However they are worded, all statements below give machine-learned estimates of the named method's results, not calculations or measurements. Some random noise has been added.

At the ML-estimated r2SCAN level, the relaxed adhesion energy (work per area to split the interface, minimized over which surface keeps the impurity) for the Cu3Au(111)/AlF3(10-10) (rhombohedral trifluoride structure) interface after the addition of 12.5 atoms/nm² of F (remark: not checked against measurements) is about 0.21 J/m².
Within ML-estimated r2SCAN+rVV10, the relaxed work of separation (cost per unit area of detaching the film, with the impurity on the more favourable face) for Mg(0001)/MgO(001) (rock salt structure) with Cl impurities at 3.1e14 cm⁻² between film and substrate (remark: this method failed a lab check: a work of adhesion's change between two substrates) comes to 0.3 J/m².
We report the ML-estimated r2SCAN work of separation (relaxed, with the impurity staying on whichever surface gives the lower energy) for Sb(0001) bonded to TiO2(110) (rutile structure) with 2/3 ML of O in between (remark: not checked against measurements) as 0.6 J/m².
For reference, the ML-estimated r2SCAN relaxed separation work for NiAl(110) bonded to B-ended ZrB2(0001) (aluminium diboride structure) with O at 11.5 atoms per nm² in between (remark: not checked against measurements) is 0.6 J/m².
Density functional theory with ML-estimated r2SCAN puts the interfacial work of separation for the In(101)/tungsten carbide-type MoC(10-11) junction incorporating 10.9 atoms/nm² of P (remark: not checked against measurements) at 0.10 J/m2.
We consider Pd(111) on MoO2(-101) (tugarinovite structure) with 1.4e15 C atoms per square centimetre trapped beneath the film (remark: this method has passed no lab check, and failed one on pairs that react), for which the ML-estimated r2SCAN+rVV10 relaxed work of separation (impurity left on the energetically preferred surface) is 1.1 J/m2.
We consider MoC(10-11) (tungsten carbide structure) coated with K(110), with 1.50 ML of Cl at the boundary (remark: this method has passed no lab check, and failed one on pairs that react), for which the ML-estimated r2SCAN+rVV10 relaxed work of adhesion is 0.50 J/m².
The table lists the ML-estimated r2SCAN relaxed separation work (lower of the values for leaving the impurity on the film or on the substrate) for ζ-Fe2N-type W2C(111) coated with Au(111), with B at a coverage of 0.23 ML at the boundary (remark: not checked against measurements) as about 2.1 J/m2.
